Machine-learning estimates, not calculations

ML-predicted HSE06 gives Cu_Al with a neighbouring V_Al, q = -5 in α-Al2O3 a hopping barrier for long-range diffusion of 2.23 eV.

ML-HSE06 predicts that Zn on the Hf sublattice directly beside Y substituting for Zr in HfZrO4 in Pc (an ordered alloy) has a neutral-state association energy of 0.89 eV.

ML-predicted HSE06 gives a nearest-neighbor pair of a sodium interstitial and manganese on the gallium site in wurtzite GaN in P63mc a pair binding energy (Mn_Ga(+1) + Na_i(+1) → Mn_Ga–Na_i(+2)) of -0.22 eV.

estimated HSE06 gives the first-neighbour pair formed by interstitial C and Nb at a site normally held by Zr in monoclinic ZrO2 a binding energy (attraction positive) for Nb_Zr(0) + C_i(-2) → Nb_Zr–C_i(-2) of 0.66 eV.

ML-predicted HSE06 predicts that the first-neighbour pair formed by an extra F atom between lattice sites and Te occupying one C site in diamond (C) has a binding energy for E_F pinned at the valence band's top of 2.61 eV.

estimated HSE06 gives Fe substituting for Ga adjacent to a single In atom replacing Ga in zinc-blende GaP a binding energy (positive if they attract) (Fe_Ga(0) + In_Ga(0) → Fe_Ga–In_Ga(0)) of 0.07 eV.

surrogate HSE06 gives a nearest-neighbor pair of substitutional yttrium on the tin sublattice and aluminum substituting for tin in rutile SnO2 in P42/mnm (remark: shallow levels aren't counted) a E(+1/0) − E_VBM of 0.41 eV.

surrogate HSE06 predicts that Si on Se's site next to interstitial Cr in zinc-blende ZnSe in F-43m has a binding energy (positive if they attract) (Fermi level at mid-gap) of 1.64 eV.

ML-estimated HSE06 predicts that a complex of an extra K atom between lattice sites and one P atom in place of a host Si atom at nearest-neighbour separation in 3C-SiC has a stabilization energy of the pair in P_Si(+1) + K_i(+1) → P_Si–K_i(+2) of -0.51 eV.

ML-predicted HSE06 gives sulfur substituting for oxygen next to an extra, interstitial nickel atom in bixbyite In2O3 in Ia-3 (remark: shallow levels aren't counted) a +6/+4 level, VBM-referenced of 0.27 eV.

ML-HSE06 gives the nearest-neighbour pair of the C_O substitutional defect and a single Ge atom replacing Sc in cubic Sc2O3 (remark: shallow levels aren't counted) a ε(+3/+1) above the valence band maximum of 2.97 eV.

estimated HSE06 predicts that Mo on Hf's site next to P on Hf's site in HfO2 in Pca21 has an association energy for Mo_Hf(+2) + P_Hf(+1) + h⁺ → Mo_Hf–P_Hf(+4) of 0.14 eV.

surrogate r2SCAN predicts that Ti(i)(0) in β-Si3N4 has a long-range migration barrier of 0.62 eV.

ML-HSE06 predicts that substitutional Hf on the Al site paired with As at a site normally held by N at nearest-neighbour distance in wurtzite AlN has a pair binding energy for a Fermi level at the valence band's top of -1.02 eV.

ML-HSE06 gives the first-neighbour pair formed by Ba at a site normally held by W and the Mo-on-W substitution in bulk 2H-WS2 a binding energy, neutral complex from neutral partners of 0.11 eV.

ML-estimated HSE06 gives Mg on Ge's site next to Zr on Ge's site in quartz-type GeO2 a binding energy evaluated at mid-gap of 0.68 eV.